Estimated by a model fitted to DFT

Ba2Nb5O9 (001)/chromia (0001) by surrogate r2SCAN+rVV10 (remark: this method failed a lab check: work of separation) -> W_sep 2.34 J/m²
dicalcium stannide (100)/hexagonal gallium nitride (10-10) by surrogate r2SCAN+rVV10 -> W_sep 1.69 J/m²
molybdenum mononitride (10-10)/PaAs2 (001) by surrogate r2SCAN+rVV10 -> W_sep 2.1 J/m²
MgPd (110)/Zr3GeO8 (001) by surrogate r2SCAN+rVV10 (remark: this method failed a lab check: work of separation) -> W_sep 1.42 J/m²